Machine-learning estimates, not calculations

carbon (Fd-3m, cubic), C–Si defect pair (C_i–Si_C) by ML-hybrid DFT (HSE06) (remark: shallow levels aren't counted) -> (0/-) thermodynamic transition level below the conduction band edge 1.97 eV